ML-r²SCAN predicts that a-ZrBH (atomic ratio Zr:B:H = 40:45:15, ρ = 1.946 g/cm³) (remark: a learned potential made the glass) has an ε(0) of 15.7.

ML-r2SCAN+U gives lithium manganese hafnium oxide (Li2MnHfO4) (R3, No. 146) an electron effective mass m* of 0.75 m_e.

ML-r²SCAN gives the (001) surface plane of La-Ni-In compound La2Ni2In (Immm, No. 71) a WF of 2.10 eV.

ML-r²SCAN gives Ce3In3Pd4Pt5 (Pm) a bulk elastic modulus of 125 GPa.

ML-r²SCAN predicts that the (111) surface plane of cesium lithium neptunium oxide (CsLiNpO3) (Cmcm, No. 63) has an ionization potential (IP) of 2.06 eV.

ML-r2SCAN+rVV10 predicts that amorphous Zn44Sn30Ga13Al13 oxide (remark: a learned potential made the glass) has a Young modulus of 115 GPa.

ML-HSE06 + spin-orbit coupling gives GaN/Mg0.125Zn0.875O on GaN(0001) (remark: this method failed a lab check) a band offset CBM(Mg0.125Zn0.875O) − CBM(GaN) of -0.21 eV.

ML-r2SCAN+rVV10 gives C14F10Bi6O4Cu (Cc, No. 9) an electron effective mass m* of 5.6 m_e.